All values below are estimates from a machine-learned model of what the named method would give, not calculations or measurements. Some random noise has been added.

In the case of CuAu(101)/C54-type TiSi2(111) with 8.9e14 atoms/cm² of N between film and substrate (remark: this method has passed no lab check, and failed one on pairs that react), the relaxed adhesion energy (work per area to split the interface, minimized over which surface keeps the impurity) from surrogate r2SCAN+rVV10 is 1.7 J/m².
The surrogate HSE06 functional places the sequential binding energy (energy with which the preformed neutral cluster holds one further neutral interstitial) for interstitial Fe bound to the dopant-decorated vacancy Sn2V in germanium at 2.9 eV.
In surrogate HSE06, the neutral-state binding energy associated with the nearest-neighbour pair of substitutional Si on the Mo site and an adsorbed Zn atom in monolayer MoSe2 is about 2.3 eV.
Surrogate r2SCAN predicts the relaxed interfacial work of separation for the In(101)/zircon-type ScPO4(100) interface with 8.8 atoms/nm² of B (remark: not checked against measurements) to be 0.4 J/m2.
With the surrogate HSE06 functional, the neutral-pair binding energy for a single Cd atom replacing Si and the Se-on-Si substitution side by side in SiGe, ordered as zinc blende (the real alloy is random) works out to about 1.6 eV.
According to surrogate HSE06, the pair binding energy for the nearest-neighbour configuration of Li occupying one Ge site and Sr on a host lattice site in Ge (Fd-3m) (remark: all defects neutral) equals about 2.60 eV.
Note on a complex of the Li_Si substitutional defect and the Fe interstitial at nearest-neighbour separation in 3C-SiC: binding energy (cost of moving the two defects far apart, all species neutral) with surrogate HSE06 is 4.6 eV.
For the minimum segregation energy (interface minus semiconductor interior, at the most favourable site) of the VGe2 (CrSi2 type)/Ge(110) heterointerface hosting one Zn atom in place of a host Ge atom (remark: an idealized interface), surrogate r2SCAN yields about -1.0 eV.
Surrogate r2SCAN | the Al_Si substitutional defect sitting between the Nb3Ge film and the Si(111) surface (remark: an idealized interface) | segregation energy (best interface site versus semiconductor bulk, negative values favour pile-up) | -1.4 eV
The dopant segregation energy (positive if the dopant prefers the semiconductor interior to every interface site) that surrogate r2SCAN assigns to interstitial B at an interface site in the ZrW2 (relaxed from COD 1540828)/Si(001) stack (remark: an idealized interface) is about -3.8 eV.
The table lists the surrogate r2SCAN interface segregation energy (lowest-energy interface site minus semiconductor bulk site) for one Ga atom in place of a host Ge atom at the interface of La (fcc) on Ge(111) (remark: an idealized interface) as -0.95 eV.
[surrogate r2SCAN] The segregation energy per atom (most stable interface position minus a position inside the semiconductor) for a single Pt interstitial at the plane of contact between LaRh3 and Ge(001) (remark: an idealized interface) is about -2.8 eV.
The surrogate r2SCAN data give the interfacial work of separation (both surfaces relaxed, impurity retained by the one that binds it more strongly) for Fe(110) in contact with rock salt-type TiN(001) across an interface containing C at a coverage of 0.40 ML (remark: not checked against measurements) as about 1.7 J/m2.
Method: surrogate r2SCAN+rVV10; property: relaxed interfacial work of separation; structure: the Cu(001)/B-ended aluminium diboride-type TiB2(0001) junction incorporating N at a dose of 8.8e14 cm^-2 (remark: this method has passed no lab check, and failed one on pairs that react); value: 3.0 J/m2.
In the surrogate HSE06 description of one Ru atom in an interstitial position attached to a dopant-vacancy complex of composition Ga2V in silicon, the attachment energy (one extra neutral interstitial joining a neutral cluster, positive if bound) is about 2.9 eV.
Next is the Zn interstitial at the interface between La5Si3 and Si(001) (remark: an idealized interface), where surrogate r2SCAN puts the segregation energy (energy change on moving the dopant from inside the semiconductor to its most stable interface site) at -2.01 eV.
[surrogate r2SCAN] The bulk-to-interface segregation energy for a single Nb interstitial in the interfacial region of Y3Si5/Ge(111) (remark: an idealized interface) is about -2.1 eV.
